Surrogate-model predictions

- monoclinic HfO2 (P21/c), Li on Hf's site next to Mg on Hf's site: ML-HSE06 E_bind (energy cost of separating the pair) for Li_Hf¹⁻ + Mg_Hf²⁻ ⇌ (Li_Hf-Mg_Hf)³⁻ 0.41 eV